# Properties predicted by machine learning for materials that may not exist

SrIrZn2 (Cmmm) by ML-r2SCAN meta-GGA => formation energy from the elements -0.35 eV/atom
P42/nmc ZrO2(101) on I4/mmm Cs2HgO2(101) by ML-r²SCAN+rVV10 (remark: this method failed a lab check) => interface separation energy 0.32 J m-2
film of Pt3Sn(111) on zircon-type yttrium orthovanadate (110) by ML-r²SCAN+rVV10 with HSE06 band edges => φBn 0.61 eV
W2TiZn (P4/nmm), (001)-oriented surface by ML-r2SCAN meta-GGA => surface energy 1.14 J m-2